Approximate values from a learned model (not first-principles results):

When amorphous 44.7MgO–43.6SiO2–11.7Nb2O5 (mol%) is calculated with ML-r2SCAN+rVV10 (remark: a learned potential made the glass), the density is 3.31 g/cm³.

When In0.5Ga0.5As0.9375P0.0625/Cd0.5Mg0.5S on a (110) MgS0.5Te0.5 substrate is calculated with ML-HSE06+SOC (remark: this method failed a lab check), the electron barrier from the first layer into the second is 0.61 eV.

When the 1T-TaS2–monolayer α-In2Se3 (octahedral In down) interface is calculated with ML-r2SCAN+rVV10 with HSE06 band edges (remark: this method failed a lab check), the electron barrier is 0.01 eV.

We ran an ML model of a learned potential on a-Ge33Si8As8Te30Se21 and found that its density is 4.73 g/cm³.

When monoclinic CaCdO2 (space group C2/m) is calculated with ML-HSE06+D3, the estimated band gap is 3.18 eV.

We ran ML-r2SCAN+rVV10 on a film of Mg (0001) on GaPO4 (01−12) (remark: this method failed a lab check) and found that its work of separation is 1.27 J/m².

When an orthorhombic MgNiP2(041) slab (space group Cmcm) is calculated with ML-r²SCAN, the surface energy is 0.73 J/m².

We ran ML-r2SCANh on Tm3AlCr2Ag2O13 (space group P-1) (remark: without LO-TO splitting) and found that its highest zone-center phonon frequency is 952 cm⁻¹.